Properties predicted by machine learning for possibly hypothetical materials (not simulated directly)

At the ML-r2SCAN+rVV10 level, Sb(0001) on RuO2(101) (rutile structure) (remark: this method failed a lab check) shows a work of separation W_sep of 0.79 J/m2.
At the ML-r2SCAN+rVV10 level, Mg(0001) on NaF(110) (rock salt structure) (remark: this method failed a lab check) shows a work of separation W_sep of 0.55 J/m2.